Approximate values from a learned model for materials that may not exist

ML-RPBE gives the (1 1 0) facet of cesium palladium oxide (CsPd3O6) in No. 76 an O adsorption energy (RPBE) of 2.4 eV.